Estimates for ideal, clean interfaces

Within ML-r2SCAN+rVV10, Pnma Ni2Si(100) on I4/m Hf5Te4(100) is found to have a separation work of 1.7 J/m².